Estimated by a model fitted to DFT

ML-DFT-HSE06 run on low quartz (O2Si), hydrogen in an interstitial position complexed with chromium in an interstitial position finished: binding energy (positive if they attract) (Cr_i(0) + H_i(-1) → Cr_i–H_i(-1)) = 0.76 eV
estimated DFT-HSE06 run on α-Al2O3 in R-3c, Be on Al's site next to a vacancy of Al (remark: shallow levels aren't counted) finished: transition level below conduction band (-2/-3) = 5.93 eV
estimated DFT-HSE06 run on cubic Y2O3 in Ia-3, Se on O's site next to Zr on Y's site finished: binding energy (positive if they attract) (Se_O(0) + Zr_Y(+1) → Se_O–Zr_Y(+1)) = 0.38 eV
estimated DFT-HSE06 run on N4Si3 in P6_3/m, interstitial zinc diffusion, β-phase, q = 0 finished: migration barrier = 0.15 eV
surrogate DFT-r2SCAN run on O3Sc2 in Ia-3, interstitial manganese diffusion, bixbyite, q = +4 finished: migration barrier = 1.9 eV
ML-DFT-HSE06 run on monoclinic HfO2 in P21/c, Be on Hf's site next to Li on Hf's site finished: binding energy (positive if they attract) (between neutral defects) = 1.58 eV
ML-estimated DFT-HSE06 run on 4H-CSi in P6_3mc, cobalt in an interstitial position complexed with cobalt in an interstitial position (remark: shallow levels aren't counted) finished: transition level below conduction band (+4/+2) = 3.13 eV
ML-estimated DFT-HSE06 run on HfO4Zr in Pc, substitutional yttrium impurity at the zirconium site complexed with a substitutional cadmium impurity at the hafnium site, chemically ordered alloy finished: binding energy (positive if they attract) (Cd_Hf(-2) + Y_Zr(-1) → Cd_Hf–Y_Zr(-3)) = -0.22 eV
ML-DFT-r2SCAN run on Ag, interstitial fluorine diffusion finished: migration barrier = 0.3 eV
ML-estimated DFT-HSE06 run on wurtzite GaN in P63mc, O on N's site next to interstitial Ga (remark: shallow levels aren't counted) finished: transition level above valence band (+2/+1) = 2.5 eV
ML-estimated DFT-HSE06 run on cubic BAs in F-43m, S on As's site next to a vacancy of B finished: binding energy (positive if they attract) (between neutral defects) = 2.93 eV
estimated DFT-HSE06 run on monoclinic ZrO2 in P21/c, In on Zr's site next to Nb on Zr's site finished: binding energy (positive if they attract) (Fermi level at the conduction band's bottom) = -0.13 eV